Machine-learning estimates:

Formula & Symmetry & Theory & ΔE$_{f}$ [eV/atom] \\
\hline
CdAuGdO4 & Pna21 & ML-r²SCAN & -1.78 \\